Estimated by a model fitted to DFT

wurtzite BeO, 0 state of interstitial Pd by ML-predicted r2SCAN → migration enthalpy 0.62 eV